Estimates for ideal, clean interfaces

PtSb(10-10) on SrCuAs(10-12) by estimated r²SCAN+rVV10 (remark: this method failed a lab check: work of separation) -> W_sep 1.24 J/m2
LuS(100) on NaBr(100) by estimated r²SCAN+rVV10 (remark: this method failed a lab check: work of separation) -> W_sep 0.33 J/m2
Mo5Ge3(110) on InTe(110) by estimated r²SCAN+rVV10 -> W_sep 2.08 J/m2
sinoite-type Si2N2O(110)/Ir(001) interface by estimated r²SCAN+rVV10 (remark: this method failed its lab check) -> W_sep 2.32 J/m2
RbErO2(10-14) on TiS3(001) by estimated r²SCAN+rVV10 -> W_sep 0.5 J/m2
TlInSe2(100) on hexagonal MoTe2(0001) by estimated r²SCAN+rVV10 -> W_sep 0.23 J/m2
NaI(100) on AuBr(001) by estimated r²SCAN+rVV10 -> W_sep 0.17 J/m2
lithium metasilicate-type Li2SiO3(100)/Ce(111) interface by estimated r²SCAN+rVV10 (remark: this method failed a lab check: a work of adhesion's change between two substrates) -> W_sep 0.96 J/m2
LaH2(110) on Pt2Si(100) by estimated r²SCAN+rVV10 -> W_sep 1.96 J/m2
PbS(111) on SbI3(0001) by estimated r²SCAN+rVV10 -> W_sep 0.26 J/m2
LiTl(110) on OsSi(100) by estimated r²SCAN+rVV10 (remark: this method failed a lab check: work of separation) -> W_sep 2.38 J/m2
Hf(10-10) on SrPd5(11-21) by estimated r²SCAN+rVV10 -> W_sep 4.26 J/m2
Cu(111) on Hf2N2S(01-11) by estimated r²SCAN+rVV10 (remark: this method failed a lab check: work of separation) -> W_sep 1.5 J/m2
Cmcm BaPd(010) on Pm-3m LaPd3(110) by estimated r²SCAN+rVV10 -> W_sep 1.85 J/m2
Im-3m Ta(100) on R-3m BaGeF6(01-12) by estimated r²SCAN+rVV10 (remark: this method failed a lab check: work of separation) -> W_sep 1.29 J/m2
Y(0001) on Al-ended Ti3AlC2(0001) (312 MAX structure) by estimated r²SCAN+rVV10 (remark: this method has passed no lab check, and failed one on pairs that react) -> W_sep 2.97 J/m2
P6/mmm TaB2(0001) on Cmcm ZrSi(111) by estimated r²SCAN+rVV10 -> W_sep 4.34 J/m2
NbAs(103) on NbSe3(10-1) by estimated r²SCAN+rVV10 -> W_sep 0.59 J/m2
YN(100) on Ge3N4(10-10) by estimated r²SCAN+rVV10 -> W_sep 1.77 J/m2
Fm-3m Pd(100) on Pm-3n V3Si(110) by estimated r²SCAN+rVV10 -> W_sep 5.06 J/m2
Ir(110) on HfRu(111) by estimated r²SCAN+rVV10 -> W_sep 5.91 J/m2
Ni(100) on Mo3Ga(100) by estimated r²SCAN+rVV10 -> W_sep 5.12 J/m2
HfB2(10-11) on fcc Co(111) by estimated r²SCAN+rVV10 -> W_sep 4.26 J/m2
MgAu(110) on Ca(100) by estimated r²SCAN+rVV10 -> W_sep 1.65 J/m2